Surrogate-model predictions

monoclinic HfO2 (#14), Cr–Fe complex (Cr_i–Fe_Hf) | estimated HSE06 | binding energy of the complex for neutral defects (isolated defects minus complex): 4.17 eV
HfZrO4 (Pc), Re on Zr's site next to Ta on Hf's site, an ordered alloy | surrogate HSE06 | binding energy of the complex for neutral defects (isolated defects minus complex): 0.47 eV
diamond cubic Si, defect pair of the vanadium interstitial and interstitial Si | ML-estimated HSE06 | binding energy of the complex for Si_i^{-1} + vanadium_i^{0} -> (Si_i–vanadium_i)^{-1} (isolated defects minus complex): 2.45 eV
alpha-quartz SiO2 (P3221), Nb on Si's site next to Sn on Si's site | estimated HSE06 | binding energy of the complex for neutral defects (isolated defects minus complex): 0.23 eV
hexagonal BN, Zr–Sn complex (Zr_B–Sn_B) | ML-HSE06 | binding energy of the complex for Sn_B^{-1} + Zr_B^{0} -> (Sn_B–Zr_B)^{-1} (isolated defects minus complex): 1.13 eV
4H-SiC (#186), Fe–Be complex (Fe_i–Be_C) | ML-predicted HSE06 | binding energy of the complex for Be_C^{-2} + Fe_i^{+1} -> (Be_C–Fe_i)^{-1} (isolated defects minus complex): 1.94 eV
beta-Ga2O3, P–P complex (P_O–P_Ga) | ML-predicted HSE06 | binding energy of the complex for neutral defects (isolated defects minus complex): 2.44 eV
wurtzite GaN, K–Ca complex (K_Ga–Ca_Ga) | ML-estimated HSE06 | binding energy of the complex for Fermi energy at the valence band edge (isolated defects minus complex): 0.88 eV
cubic Y2O3 (#206), Sn–Ge complex (Sn_Y–Ge_Y) | ML-HSE06 | binding energy of the complex for Ge_Y^{-1} + Sn_Y^{+1} -> (Ge_Y–Sn_Y)^{0} (isolated defects minus complex): 0.6 eV
alpha-quartz GeO2 (P3121), Al on Ge's site next to interstitial C | ML-HSE06 | binding energy of the complex for Al_Ge^{-1} + C_i^{+2} -> (Al_Ge–C_i)^{+1} (isolated defects minus complex): 2.5 eV
wurtzite AlN (P63mc), S on N's site next to W on Al's site | ML-predicted HSE06 | binding energy of the complex for S_N^{+1} + W_Al^{+3} -> (S_N–W_Al)^{+4} (isolated defects minus complex): -1.7 eV
zinc-blende Si0.5Ge0.5, Li–C complex (Li_i–C_Ge), modeled as an ordered alloy | ML-predicted HSE06 | binding energy of the complex for Fermi energy at the conduction band edge (isolated defects minus complex): -0.05 eV
beta-Si3N4 (P63/m), Y on Si's site next to interstitial O | ML-predicted HSE06 | binding energy of the complex for neutral defects (isolated defects minus complex): 1.24 eV
2H-WS2 (P63/mmc), Ga on W's site next to a vacancy of S | ML-HSE06 | binding energy of the complex for neutral defects (isolated defects minus complex): 1.06 eV
zinc-blende CdTe (#216), vacancy–S complex (V_Te–S_Te) | ML-HSE06 | binding energy of the complex for Fermi energy at mid-gap (isolated defects minus complex): 0.09 eV
sapphire (Al2O3), Re–N complex (Re_Al–N_O) | surrogate HSE06 | binding energy of the complex for neutral defects (isolated defects minus complex): 3.09 eV
zincite (ZnO), Li–H complex (Li_i–H_i) | ML-predicted HSE06 | binding energy of the complex for neutral defects (isolated defects minus complex): -0.32 eV
monoclinic ZrO2, Zn–As complex (Zn_Zr–As_Zr) | ML-HSE06 | binding energy of the complex for As_Zr^{+1} + Zn_Zr^{+1} -> (As_Zr–Zn_Zr)^{+2} (isolated defects minus complex): 0.44 eV
hexagonal La2O3, defect pair of the vanadium interstitial and a B-on-La substitution | surrogate HSE06 | binding energy of the complex for B_La^{0} + vanadium_i^{+3} -> (B_La–vanadium_i)^{+3} (isolated defects minus complex): 1.7 eV